# Surrogate-model predictions for possibly hypothetical materials (not simulated directly)

Task: estimate the ML-r2SCAN with HSE06 band edges result for N(S) in Rh₂BaGe₄S₆ [Pbca, #61] (in the growth regime where the defect forms most readily) (remark: further charges may be stable).
Answer: formation energy with Fermi level in mid gap 1.84 eV

Task: estimate the ML-r2SCAN with HSE06 band edges result for Li(Mg) in MgLu₂O₄ [Cmcm, #63] (in the growth regime where the defect forms most readily) (remark: further charges may be stable).
Answer: formation energy with Fermi level in mid gap 0.00 eV